Estimates, from a fitted model

ML-estimated band gap energy [eV]
Mo<sub>6</sub>NaNCl<sub>18</sub> is 1.8
Bi<sub>2</sub>I<sub>0.9</sub>Br<sub>0.1</sub>ClO<sub>2</sub> is 1.9
Lu0.88Pr0.12S4V is 1.5
K<sub>0.5</sub>Rb<sub>0.5</sub>I is 5.7
YB<sub>0.92</sub>Ga<sub>0.08</sub>SeO<sub>2</sub> is 3.3
ZnNa<sub>2</sub>O<sub>2</sub> is 3.4
Rb2LiInF6 is 8.0
PdKF<sub>3</sub> is 2.8
Ga3P2H14O15F3 is 6.4
ZnNdAsTe is 0.9
AgFeSi<sub>2</sub>S<sub>6</sub> is 1.6
Ag5BiS4 is 1.1
Sm<sub>4</sub>Si<sub>2</sub>Se<sub>3</sub>O<sub>7</sub> is 3.0
Sr<sub>2</sub>B<sub>5</sub>H<sub>0.98</sub>Tl<sub>0.02</sub>O<sub>10</sub> is 6.0
SnAg<sub>2</sub>EuS<sub>4</sub> is 1.9
NbBi<sub>2</sub>LiO<sub>6</sub> is 3.0
LaGa0.02Bi0.98SeSO is 0.50
In<sub>0.8</sub>Ga<sub>0.2</sub>N is 1.3
EuGe<sub>2</sub>O<sub>2</sub>N<sub>1.96</sub>Br<sub>0.04</sub> is 2.3
Ge<sub>0.95</sub>O<sub>0.05</sub> is 0.63
NaB14.25In0.75 [Imma] is 1.3
BaSc<sub>2</sub>Se<sub>4</sub> is 1.7
Pb<sub>0.0824</sub>Ca<sub>0.9476</sub>Mn<sub>0.84</sub>Mg<sub>0.115</sub>Sc<sub>0.015</sub>C<sub>2</sub>O<sub>6</sub> is 4.5
Cs<sub>0.75</sub>Rb<sub>2.25</sub>GdP<sub>2</sub>O<sub>8</sub> [P2<sub>1</sub>] is 6.5